compound  space group  functional  high-frequency relative permittivity
MnGe2O7  P21  ML-HSE06 hybrid DFT  4.08